According to ML-r2SCAN with HSE06 band edges, the TiC/Ge(110) contact (remark: this method failed a lab check) has an electron barrier of 0.5 eV. According to ML-r2SCAN with HSE06 band edges, Nb3Te on BeTe(001) (remark: this method failed a lab check) has an electron barrier of 1.9 eV. According to ML-r2SCAN with HSE06 band edges, the Pt₃Zn/AlP(001) contact (remark: this method failed a lab check) has an electron barrier of 0.8 eV. According to ML-r2SCAN with HSE06 band edges, TiS on SiGe(001) (remark: this method failed a lab check) has an electron barrier of 0.7 eV. According to ML-r2SCAN with HSE06 band edges, the Ru₂Si/ZnO(10-10) contact (remark: this method failed a lab check) has an electron barrier of -0.1 eV. At the ML-r2SCAN with HSE06 band edges level, the Sc₅Si₃/Ga₂AsSb(001) contact (remark: this method failed a lab check) shows an electron barrier of 0.0 eV. At the ML-r2SCAN with HSE06 band edges level, the Mg₃La/c-BN(110) contact (remark: this method failed a lab check) shows an electron barrier of 2.5 eV. According to ML-r2SCAN with HSE06 band edges, the TiC/AlGaAs₂(001) contact (remark: this method failed a lab check) has an electron barrier of 0.7 eV. According to ML-r2SCAN with HSE06 band edges, the ScNi₂Ga/Si(100) contact, with segregated Mo (remark: this method failed a lab check) has an electron barrier of 0.3 eV. At the ML-r2SCAN with HSE06 band edges level, the Pt₃Pb/BAs(001) contact (remark: this method failed a lab check) shows an electron barrier of 1.3 eV. At the ML-r2SCAN with HSE06 band edges level, the PtTe₂/AlGaN₂(10-10) contact (remark: this method failed a lab check) shows an electron barrier of 2.1 eV. At the ML-r2SCAN with HSE06 band edges level, the α-FeSi₂/3C-SiC(100) contact (remark: this method failed a lab check) shows an electron barrier of 0.4 eV. At the ML-r2SCAN with HSE06 band edges level, CaBi2 on Si(111) (remark: this method failed a lab check) shows an electron barrier of 0.6 eV. According to ML-r2SCAN with HSE06 band edges, the Sc₅Pb₃/BAs(001) contact (remark: this method failed a lab check) has an electron barrier of 1.0 eV. According to ML-r2SCAN with HSE06 band edges, the MoN/6H-SiC(0001) contact (remark: this method failed a lab check) has an electron barrier of 1.1 eV. At the ML-r2SCAN with HSE06 band edges level, the ZrPd₃/BP(001) contact (remark: this method failed a lab check) shows an electron barrier of 1.2 eV.